Estimates from a network trained on simulations (not first-principles results):

Y2HfC2 (P-3m1, trigonal) by ML-PBEsol -> electrical resistivity at 300 K 22 uOhm cm
MgNb2B6 (P6/mmm) by ML-r2SCAN -> electrical resistivity at 300 K 11 uOhm cm
Sr6Ca3Zn10Ga6Ir4 (R-3m) by ML-r2SCAN -> electrical resistivity at 300 K 78 uOhm cm
Nb48InSi15 (P1, triclinic) by ML-PBEsol -> electrical resistivity at 300 K 168 uOhm cm
NbCu3 (P-6m2, hexagonal) by ML-r2SCAN -> electrical resistivity at 300 K 13 uOhm cm
Fe7Ni3Mo3Ir2Pt9 (P-1, triclinic) by ML-r2SCAN -> electrical resistivity at 300 K 41 uOhm cm
MnPd2Pt5 (I4/mmm, tetragonal) by ML-PBEsol -> electrical resistivity at 300 K 14 uOhm cm
CaPtTe (P-6m2, hexagonal) by ML-PBEsol with spin–orbit coupling -> electrical resistivity at 300 K 45 uOhm cm
Ba4In5Ga15 (Cmcm, orthorhombic) by ML-r2SCAN -> electrical resistivity at 300 K 69 uOhm cm
ScCu3Ge2 (P63/mmc, hexagonal) by ML-PBEsol -> electrical resistivity at 300 K 20 uOhm cm
La4AsP2S (Imma, orthorhombic) by ML-r2SCAN -> electrical resistivity at 300 K 22 uOhm cm
SmRhZr (Cm, monoclinic) by ML-r2SCAN -> electrical resistivity at 300 K 79 uOhm cm
Sc2CSe (R-3m) by ML-PBEsol -> electrical resistivity at 300 K 35 uOhm cm
Al8Si33Ag16 (P-4, tetragonal) by ML-r2SCAN -> electrical resistivity at 300 K 57 uOhm cm
Hf8Zr4Si3N9 (P63/mmc, hexagonal) by ML-r2SCAN -> electrical resistivity at 300 K 62 uOhm cm
MnGa3PtAu8Cl3 (P1, triclinic) by ML-PBEsol -> electrical resistivity at 300 K 48 uOhm cm